Neural-network predictions for materials that may not exist

| formula | theory | remark | threshold shift [V] |
|---|---|---|---|
| amorphous SiO$_2$/HfO$_2$ interface modified by an oxide layer of 75 at.% Ti and 25 at.% P on a cation basis | ML-r2SCAN | a learned potential made the glass; this method failed a lab check; the HfO2 is largely crystalline | -0.207 |